Estimated by a model fitted to DFT

At the surrogate r2SCAN+rVV10 level, P63/mmc Sm(0001) on Im-3m Nb(111) shows a work of separation of 3.04 J/m².
At the surrogate r2SCAN+rVV10 level, a cubic tantalum nitride (100)/TbHg(110) junction shows a work of separation of 2.28 J/m².
At the surrogate r2SCAN+rVV10 level, a SrGa2Te4(010)/zinc tungstate (110) junction shows a work of separation of 0.83 J/m².
According to surrogate r2SCAN+rVV10, P-4m2 AlInAs2(112) [zincblende (110)] on Fd-3m Ge(110) has a work of separation of 1.98 J/m².
At the surrogate r2SCAN+rVV10 level, a zirconium triselenide (001)/bismuth oxyselenide (103) junction shows a work of separation of 0.36 J/m².
At the surrogate r2SCAN+rVV10 level, a Nb5Se4(110)/wurtzite copper(I) iodide (11-20) junction (remark: this method failed a lab check: work of separation) shows a work of separation of 0.42 J/m².
According to surrogate r2SCAN+rVV10, barium(110) on top of ruthenium monosilicide (110) (remark: this method has passed no lab check, and failed one on pairs that react) has a work of separation of 1.89 J/m².
According to surrogate r2SCAN+rVV10, a diplatinum silicide (101)/zirconium tritelluride (10-1) junction has a work of separation of 1.26 J/m².
According to surrogate r2SCAN+rVV10, a platinum silicide (011)/IrGe(101) junction has a work of separation of 2.76 J/m².
At the surrogate r2SCAN+rVV10 level, P4/mmm MnGa(001) on Pnma PtGe(001) shows a work of separation of 2.94 J/m².
At the surrogate r2SCAN+rVV10 level, Pm-3m MgAu(111) on P21/m Bi2In4S9(100) (remark: this method failed a lab check: work of separation) shows a work of separation of 0.85 J/m².
According to surrogate r2SCAN+rVV10, a ScPd3(100)/lithium(100) junction has a work of separation of 2.69 J/m².
At the surrogate r2SCAN+rVV10 level, a Pt3Ge(101)/ScAl3N4(010) [wurtzite (11-20)] junction (remark: this method failed a lab check: work of separation) shows a work of separation of 2.4 J/m².
According to surrogate r2SCAN+rVV10, a Ta3Al2C(100)/niobium-germanium(100) junction has a work of separation of 4.79 J/m².
According to surrogate r2SCAN+rVV10, a PdCu3(100)/bismuth selenide (0001) junction (remark: this method failed a lab check: work of separation) has a work of separation of 1.21 J/m².
At the surrogate r2SCAN+rVV10 level, Fm-3m Al(100) on Pbca ZnSb(100) (remark: this method failed a lab check: work of separation) shows a work of separation of 0.93 J/m².
According to surrogate r2SCAN+rVV10, a SrAg5(10-10)/magnesium fluoride (101) junction (remark: this method failed a lab check: work of separation) has a work of separation of 0.89 J/m².
According to surrogate r2SCAN+rVV10, a molybdenum diselenide (0001)/bismuth niobate (010) junction has a work of separation of 0.27 J/m².
According to surrogate r2SCAN+rVV10, P-3m1 SrZn2P2(10-11) on Pm-3m KMgF3(100) has a work of separation of 0.69 J/m².
According to surrogate r2SCAN+rVV10, P63/mmc Sr(0001) on P63/mmc Dy(10-10) has a work of separation of 1.2 J/m².
At the surrogate r2SCAN+rVV10 level, a molybdenum mononitride (10-10)/technetium(0001) junction shows a work of separation of 4.14 J/m².
At the surrogate r2SCAN+rVV10 level, a Nb3B4(101)/niobium ditelluride (20-1) junction shows a work of separation of 1.9 J/m².
According to surrogate r2SCAN+rVV10, Fm-3m CoSi2(110) on Fd-3m HfW2(111) has a work of separation of 4.74 J/m².
At the surrogate r2SCAN+rVV10 level, Pm-3m HoRh(111) on R-3m PtCoO2(0001) shows a work of separation of 5.07 J/m².